Surrogate-model predictions

We ran estimated r²SCAN+rVV10 on nickel disilicide (110) (Fm-3m) on a NbRh3(100) (Pm-3m) substrate and found that its work of separation is 4.35 J/m².
We ran estimated r²SCAN+rVV10 on silicon ditelluride (10-10) (P-3m1) on a praseodymium dihydride (111) (Fm-3m) substrate and found that its work of separation is 1.37 J/m².
We ran estimated r²SCAN+rVV10 on V3Sb(100) (Pm-3n) on a silica(100) (P41212) substrate (remark: this method failed a lab check: work of separation) and found that its work of separation is 2.71 J/m².
We ran estimated r²SCAN+rVV10 on Zr3GeO8(001) (I-42m) on a Bi2GeO5(100) (Cmc21) substrate and found that its work of separation is 1.5 J/m².
We ran estimated r²SCAN+rVV10 on Ni3Ge(100) (Pm-3m) on a V3Sb(110) (Pm-3n) substrate and found that its work of separation is 5.75 J/m².
When LaCuO3(10-14) (R-3c) on a cadmium selenide (110) (F-43m) substrate is calculated with estimated r²SCAN+rVV10 (remark: this method failed a lab check: work of separation), the work of separation is 0.83 J/m².
We ran estimated r²SCAN+rVV10 on vanadium(100) (Im-3m) on an indium disilicate (110) (C2/m) substrate (remark: this method failed a lab check: work of separation) and found that its work of separation is 2.93 J/m².
When titanium disilicide (111) (Fddd) on a molybdenum diphosphide (111) (Cmc21) substrate is calculated with estimated r²SCAN+rVV10, the work of separation is 2.55 J/m².
We ran estimated r²SCAN+rVV10 on a cadmium(0001) coating on C54-structured titanium disilicide (010) (remark: this method has passed no lab check, and failed one on pairs that react) and found that its work of separation is 1.4 J/m².
We ran estimated r²SCAN+rVV10 on copper germanide (001) (Pmmn) on a cadmium bromide (0001) (P63mc) substrate (remark: this method failed a lab check: work of separation) and found that its work of separation is 0.29 J/m².
We ran estimated r²SCAN+rVV10 on Pnma Ba3GeO(010) on I41/a BaWO4(112) and found that its work of separation is 0.93 J/m².
We ran estimated r²SCAN+rVV10 on I41/amd Mo2N(100) on C2/m TaAs2(20-1) and found that its work of separation is 2.55 J/m².
When R-3m Sr2NI(0001) on P63mc CdS(0001)A is calculated with estimated r²SCAN+rVV10, the work of separation is 1.05 J/m².
We ran estimated r²SCAN+rVV10 on P21/m MoTe2(001) on P63/mmc Co(10-11) and found that its work of separation is 1.42 J/m².
We ran estimated r²SCAN+rVV10 on tantalum diantimonide (001) (C2/m) on a barium fluoride (110) (Fm-3m) substrate (remark: this method failed a lab check: work of separation) and found that its work of separation is 0.98 J/m².
We ran estimated r²SCAN+rVV10 on iridium oxide (101) (P42/mnm) on a ruthenium(10-10) (P63/mmc) substrate and found that its work of separation is 4.21 J/m².
When TiRu(111) (Pm-3m) on a tungsten(100) (Im-3m) substrate is calculated with estimated r²SCAN+rVV10, the work of separation is 5.4 J/m².
When copper(100) (Fm-3m) on a Cr5B3(001) (I4/mcm) substrate is calculated with estimated r²SCAN+rVV10, the work of separation is 4.04 J/m².
When boron(10-11) (R-3m) on a molybdenum disulfide (0001) (R3m) substrate is calculated with estimated r²SCAN+rVV10, the work of separation is 1.23 J/m².
We ran estimated r²SCAN+rVV10 on zirconium monosilicide (001) (Cmcm) on a barium nickelate (10-10) (P63/mmc) substrate (remark: this method failed a lab check: work of separation) and found that its work of separation is 3.12 J/m².
When Pnma BaCu2Se2(100) on Fm-3m LiF(100) is calculated with estimated r²SCAN+rVV10, the work of separation is 0.41 J/m².
We ran estimated r²SCAN+rVV10 on P-3m1 Co2AlSi2(0001) on P63/mmc WSe2(0001) (remark: this method failed a lab check: work of separation) and found that its work of separation is 0.35 J/m².
When a molybdenum(110) coating on corundum-structured indium oxide (11−20) is calculated with estimated r²SCAN+rVV10 (remark: this method failed a lab check: a work of adhesion's change between two substrates), the work of separation is 3.13 J/m².
When ErMg(100) (Pm-3m) on a BaAu2P4(001) (Fddd) substrate is calculated with estimated r²SCAN+rVV10 (remark: this method failed a lab check: work of separation), the work of separation is 2.92 J/m².